These notes report only estimates from a machine-learned model of what the named methods would give, not calculations or measurements. Some random noise has been added.

For a pair made of a substitutional yttrium atom and a substitutional manganese atom in Si, the association energy (neutral defects, > 0 is attractive) at the surrogate DFT-HSE06 level of theory is about 1.85 eV.
Result for an Ag–N defect pair (Ag$_{i}$–N$_{i}$) in zinc-blende Si$_{0.5}$Ge$_{0.5}$ (atomically ordered alloy), surrogate DFT-HSE06 level, binding energy of the complex (neutral defects, positive if bound): 1.1 eV.
For the neutral-interstitial binding energy of a monovacancy with three C substituted in its first shell in Si with a single Ta interstitial attached, surrogate DFT-HSE06 yields about 4.8 eV.
The surrogate DFT-HSE06 number for the complex binding energy (energy released on pairing) for neutral defects of the (Pt<sub>i</sub>–Zr<sub>i</sub>) defect complex in zinc-blende SiGe (modeled as an ordered alloy) is 1.2 eV.
The value we adopt for the surrogate DFT-HSE06 complex binding energy for neutral defects (> 0 is attractive) of Pt on the Si site paired with In on the Si site (Pt_Si–In_Si) in zinc blende SiGe (F-43m, cubic, alloy with ordered site occupancy) is -0.1 eV.
The surrogate DFT-HSE06 prediction for the E$_{bind}$ (> 0 is attractive) for neutral defects of Ca on a lattice site paired with a Mn interstitial defect in diamond cubic Si (No. 227) is 2.5 eV.
For a vacant site bordered by one As and three Zn in substitutional positions in diamond cubic Si (Fd-3m) (remark: all defects neutral), the surrogate DFT-HSE06 total vacancy-dopant binding energy is 7.32 eV.
Q: What is the surrogate DFT-HSE06 interstitial-to-cluster binding energy for the defect in α-Ge made by adding the Cu_i defect to the vacancy-centred Mg2V cluster (remark: all defects neutral)? A: about 1.4 eV.
The surrogate DFT-HSE06 number for the total association energy (energy released when the vacancy and all dopants come together, all species neutral) of the vacancy-centred BBi3V cluster in diamond-cubic germanium is 5.1 eV.
Question: For a defect pair of W on the Si site and C on the Si site in zinc-blende SiGe (F-43m, ordered alloy), what is the Eb (energy cost of separating the pair) for neutral pair from neutral constituents in surrogate DFT-HSE06? Answer: 0.35 eV.
Result for C on Si's site next to Mg on Ge's site in zinc-blende SiGe (F-43m, an ordered alloy), surrogate DFT-HSE06 level, pair binding energy (positive if bound) for neutral pair from neutral constituents: 1.2 eV.
